Machine-learning estimates, not calculations

With surrogate r2SCAN+rVV10, we obtain for titanium trialuminide (112) covered by dinickel germanide (100) a work of separation of 3.16 J/m².
Calculations on Fm-3m Pt(100) on R-3c GaF3(01-12) with surrogate r2SCAN+rVV10 (remark: this method failed a lab check: work of separation) yield a work of separation of 0.53 J/m².
Calculations on AlGaAs$_2$ (100) [zincblende (110)] covered by PtCoO$_2$ (01$\bar{1}$2) with surrogate r2SCAN+rVV10 (remark: this method failed a lab check: work of separation) yield a work of separation of 1.35 J/m².
Calculations on LiTl (111) covered by tantalum hemicarbide (0001) with surrogate r2SCAN+rVV10 yield a work of separation of 2.5 J/m².
With surrogate r2SCAN+rVV10, we obtain for P-6m2 TaN(11-20) on P63/mmc MgMoN2(0001) (remark: this method failed a lab check: work of separation) a work of separation of 3.3 J/m².
With surrogate r2SCAN+rVV10, we obtain for silver oxide (100) covered by tantalum phosphide (001) (remark: this method failed a lab check: work of separation) a work of separation of 4.84 J/m².
With surrogate r2SCAN+rVV10, we obtain for V$_3$Sb (100) covered by tantalum (110) a work of separation of 4.17 J/m².
Calculations on lithium (111) covered by dimolybdenum nitride (001) with surrogate r2SCAN+rVV10 yield a work of separation of 2.06 J/m².
With surrogate r2SCAN+rVV10, we obtain for LiC (101) covered by Ba$_3$P$_{14}$ (010) a work of separation of 0.27 J/m².
With surrogate r2SCAN+rVV10, we obtain for V$_2$MoO$_8$ (010) covered by thorium monotelluride (110) (remark: this method failed a lab check: work of separation) a work of separation of 4.27 J/m².
With surrogate r2SCAN+rVV10, we obtain for P4132 Mo3Al2C(100) on Fm-3m K2PtCl6(100) (remark: this method failed a lab check: work of separation) a work of separation of 1.22 J/m².
With surrogate r2SCAN+rVV10, we obtain for tetragonal zirconia (100) covered by hafnium diboride (11$\bar{2}$0) (remark: this method failed a lab check: work of separation) a work of separation of 3.34 J/m².